A fitted model's guesses for known or invented materials:

When LaAuO₂ (space group R3̄m) is calculated with ML-r2SCAN (remark: without LO-TO splitting), the highest-frequency Γ mode without LO–TO splitting is 627 cm⁻¹.

We ran ML-HSE06 + spin-orbit coupling on the Ge₀.₂₈₁₂₅Si₀.₇₁₈₇₅/Ge₀.₅₃₁₂₅Si₀.₄₆₈₇₅ interface, (110) orientation, at the in-plane lattice constant of Si (remark: this method failed a lab check) and found that its hole barrier from Si₀.₇₁₈₇₅Ge₀.₂₈₁₂₅ into Si₀.₄₆₈₇₅Ge₀.₅₃₁₂₅ is -0.27 eV.

When CaCd₇Ga₄F₂₈ (space group P222₁) is calculated with ML-r2SCAN, the formation enthalpy is -2.78 eV atom⁻¹.

We ran ML-r2SCAN+rVV10 on non-crystalline Te₄₇Se₃₆Nb₁₇ (remark: a learned potential made the glass) and found that its Young's modulus is 22.0 GPa.

We ran ML-r2SCAN on Ta₃La₂Pt₆ (space group Cmmm) and found that its ħω_p is 3.12 eV.

We ran ML-r2SCAN+rVV10 on Fddd TiSi2(001) on P42/mnm GeO2(100) (remark: this method failed a lab check) and found that its work of separation (WoS) is 2.20 J/m^2.

When Li3Fe2O4 (space group Fdd2) is calculated with ML-r2SCAN+U (remark: without LO-TO splitting), the highest-frequency Γ mode without LO–TO splitting is 669 cm⁻¹.

We ran ML-r2SCAN on the (001) face of Bi₃PSe₃ (space group P2₁/m) and found that its VBM depth below vacuum is 5.29 eV.

We ran ML-r2SCAN and r2SCAN+rVV10 on SrSn₃S₄ (space group Pm) and found that its ε_s is 30.2.

We ran ML-r2SCAN on Cu with Te in solid solution (500 K) and found that its grain boundary segregation free energy is -0.96 eV.

When the (101̄2) face of MgAu₂Al (space group P6₃/mmc) is calculated with ML-RPBE, the E_ad of Cl using RPBE is -1.43 eV.

When Hf₃ZrW₂Al₂ (space group Pm) is calculated with ML-r2SCAN, quasi-harmonic to first order, the r²SCAN orientation-averaged coefficient of linear thermal expansion at 300 K is 6.8 ppm/°C.

We ran ML-r2SCAN with HSE06 band edges on N on O's site in CaAs2O6 (space group P-31m) (remark: further charges may be stable) and found that its acceptor ionization energy (0/-) is 3.20 eV.

When the Ni₃Ge(100)/Zr₃N₄(101) interface is calculated with ML-r2SCAN+rVV10 (remark: this method failed a lab check), the work of separation (WoS) is 2.96 J/m^2.

When a V_Y⁰ center in Y₄Mn₄Al₃InS₁₆ (space group P2₁) (under yttrium-rich conditions) is calculated with ML-r2SCAN+rVV10, the formation enthalpy is 7.34 eV.

When amorphous Ta46C37La17 oxynitride with 38% N is calculated with ML-r2SCAN (remark: a learned potential made the glass), the low-frequency dielectric constant is 19.3.